- a-(ZnO)0.81(Al2O3)0.19: ML-r2SCAN meta-GGA (remark: a learned potential made the glass) εs 10.7
- monoclinic Ca2MgWO6 (calcium magnesium tungstate) (P21/c, #14), substitutional Li impurity at the Mg site, optimal growth conditions for forming the defect: ML-r2SCAN with HSE06 band edges (remark: further charges may be stable) formation energy with the Fermi level at midgap 0.23 eV
- a-(TiO2)0.78(La2O3)0.22: ML-r2SCAN+rVV10 (remark: a learned potential made the glass) formation energy E_f -3.54 eV atom⁻¹
- tetragonal Cr3Si3Ag4Au2(101) surface (P4/nmm, #129): ML-r2SCAN meta-GGA workfunction 4.40 eV
- trigonal Nb2Hf(10-10) surface (P-3m1, #164): ML-r2SCAN+rVV10 γ_surf 2.40 J m⁻²
- crystalline VN/amorphous Al2O3: ML-r2SCAN meta-GGA (remark: a learned potential made the glass; this method failed a lab check) EWF 3.96 eV
- orthorhombic Co2Si (100) on a cubic ZnGa2O4 (100) substrate: ML-r2SCAN+rVV10 (remark: this method failed a lab check) ideal work of separation (W_sep) 2.84 J m⁻²
- tetragonal GaHg2CuS4 (I-42m, #121), neutral Cu vacancy, Cu-rich conditions: ML-r2SCAN meta-GGA energy of formation 0.80 eV
- CrB/Ge (001) metal-semiconductor junction: ML-r2SCAN with HSE06 band edges (remark: this method failed a lab check) barrier height ΦBn 0.59 eV
- Fm-3m GeTe(111) on I-42d CuInTe2(110): ML-r2SCAN+rVV10 (remark: this method failed a lab check) ideal work of separation (W_sep) 0.54 J m⁻²
- tetragonal AuCoRu4Ca2 (P4/mmm, #123): ML-r2SCAN meta-GGA incompressibility 121 GPa
- Ca13Y6Te2As13 (P63/mmc): ML-HSE06 hybrid DFT predicted energy band gap 0.00 eV
- orthorhombic SnGeO4 (Cmmm, #65), substitutional Ba impurity at the Sn site: ML-DD-RSH-CAM (remark: further charges may be stable) (0/−1) defect level above the top of the valence band 1.92 eV
- PbTiO3/LaScO3 heterojunction, pseudomorphic on BaHf0.75Ge0.25O3(001): an ML model of a dielectric-dependent hybrid + spin-orbit coupling (remark: this method failed a lab check) conduction band offset of LaScO3 with respect to PbTiO3 2.76 eV
- crystalline W3Nb/amorphous Al2O3: ML-r2SCAN meta-GGA (remark: a learned potential made the glass; this method failed a lab check) EWF 4.21 eV
- film of orthorhombic SrV2O6 (001) on paraelectric BaAl2O4 (0001): ML-r2SCAN+rVV10 with HSE06 band edges valence band offset of SrV2O6 with respect to BaAl2O4 -0.35 eV
- cubic BaO (barium oxide) (F-43m, #216), (100) face, from the bulk band edges: ML-HSE06 hybrid DFT ionization potential (IP) 3.56 eV
- orthorhombic CuLaBaSe2Te (Cmcm, #63): ML-r2SCAN and r2SCAN+rVV10 ε(0) 13.8
- In0.6875Ga0.3125As0.625P0.375/Al0.0625Ga0.9375As0.625Sb0.375 on InP(001): ML-HSE06 + spin-orbit coupling (remark: this method failed a lab check) conduction band offset of Al0.0625Ga0.9375As0.625Sb0.375 with respect to In0.6875Ga0.3125As0.625P0.375 0.33 eV
- tetragonal TaAs (103)/orthorhombic CaZrO3 (010) contact: ML-r2SCAN+rVV10 with HSE06 band edges (remark: this method failed a lab check) barrier height ΦBn 2.12 eV
- triclinic Mo7NiO13 (P-1, #2): ML-r2SCAN+U predicted energy band gap 1.06 eV
- GaP/GaAs heterojunction, pseudomorphic on GaP(001): ML-HSE06 + spin-orbit coupling (remark: this method failed a lab check) conduction band offset of GaAs with respect to GaP -0.07 eV
- CaFe2In3 (Cmcm), neutral Ca vacancy, Ca-rich: ML-r2SCAN meta-GGA energy of formation 2.03 eV
- a-(SiO2)0.582(K2O)0.284(P2O5)0.135: ML-r2SCAN meta-GGA (remark: a learned potential made the glass) εs 5.80